Machine-learning estimates, not calculations

Crystal  Functional  Ideal work of separation [J/m²]
Zn2V2O7(110) on MgF2(100)  estimated r2SCAN+rVV10  0.76